Properties predicted by machine learning for materials that may not exist (not calculations)

With ML-r2SCAN, we obtain for Al2Pr3Ge2 (C2/m) a density of states at the Fermi energy including spin-orbit interaction of 0.500 per eV per atom.
Calculations on Ge2N6H10S (P21/c) with ML-r2SCAN with spin–orbit coupling yield a spin-splitting strength α in the conduction band of 0.0000 eV Å.